Q: What does ML-r²SCAN+rVV10 give for Mg2PtSe3 (Imm2)?
A: The electron effective mass m* is 0.39 mₑ.

Q: What does ML-r²SCAN+rVV10 give for Al0.53Si0.47O0.886N0.566 glass (remark: a learned potential made the glass)?
A: The E is 169 GPa.

Task: estimate the ML-r²SCAN+rVV10 with HSE06 band edges result for hexagonal MoTe2 (0001) covered by rhombohedral NaYS2 (0001), fit 2.
Answer: valence-band edge of NaYS2 above that of MoTe2 0.43 eV

Q: What does ML-HSE06 give for Gd8W9Te3O48 (R3)?
A: The optical dielectric constant is 3.16.

Task: estimate the ML-r²SCAN with hybrid band edges result for a-Al0.5Si0.5O0.7N0.7 on a 4H-SiC substrate (remark: a learned potential made the glass; this method failed a lab check).
Answer: conduction-band offset ΔEc (Al0.5Si0.5O0.7N0.7 minus 4H-SiC) 1.35 eV

Task: estimate the ML-r²SCAN+rVV10 result for the (111) surface of Mo3Au (Pm-3n).
Answer: workfunction 4.39 eV

Task: estimate the ML-r2SCAN result for Co5As3P2Ir10Pd15 (#38).
Answer: shear modulus of elasticity 71 GPa

Q: What does ML-r²SCAN+rVV10 give for the (100) surface of TiSbTe4 (C2/m)?
A: The workfunction is 5.13 eV.

Q: What does ML-r2SCAN give for neutral V(Ag) in Ag2N4O11 (#167) (in the silver-rich limit)?
A: The formation energy is 1.35 eV.

Q: What does ML-r²SCAN+U and HSE06 give for TbMg(SO4)(OH)3 (#62)?
A: The optical dielectric constant is 2.68.

Task: estimate the ML-r²SCAN+rVV10 result for Sr2Bi2O2S3 (#12).
Answer: electron effective mass m* 0.50 mₑ

Q: What does ML-RPBE give for the (110) surface plane of Pt4GaAl3 (#123)?
A: The hydrogen adsorption energy calculated with the RPBE functional is -0.11 eV.

Q: What does ML-r²SCAN+rVV10 with HSE06 band edges give for Y(Cd) in Ag2CdSiTe4 (#121) (at the allowed chemical potentials that minimize its formation energy) (remark: further charges may be stable)?
A: The formation energy for EF in the middle of the band gap is 1.52 eV.

Task: estimate the ML-r²SCAN+rVV10 result for Hf0.87Si0.08Al0.05O0.79N0.79 glass (remark: a learned potential made the glass).
Answer: ΔE_form -2.62 eV atom⁻¹

Q: What does ML-r²SCAN+rVV10 with HSE06 band edges give for the cubic Ni3Ge (110)/orthorhombic Bi2MoO6 (110) interface (remark: this method failed a lab check)?
A: The barrier height ΦBn is 0.37 eV.

Q: What does ML-r²SCAN+rVV10 with HSE06 band edges give for Bi (0001) on GaPO4 (01−12)?
A: The barrier height ΦBn is 2.19 eV.